{"compound": "Ba3La2GeS4", "space_group": "Cm, No. 8", "method": "ML-HSE06 hybrid DFT", "predicted electronic band gap [eV]": 0.4}
{"compound": "Ni(111) on MgWO4(010) (wolframite structure)", "method": "ML-r²SCAN+rVV10 with HSE06 band edges", "ΦBn [eV]": 0.8}
{"compound": "Pu2ZrO6 (13-1)", "space_group": "P21/c, No. 14", "method": "ML-r2SCAN meta-GGA", "IP [eV]": 5.4}
{"compound": "RaLaAlO4", "space_group": "P212121", "method": "ML-r²SCAN, quasi-harmonic to first order", "direction-averaged linear expansion coefficient αL(300 K) computed with the r2SCAN functional [×10⁻⁶ K⁻¹]": 11}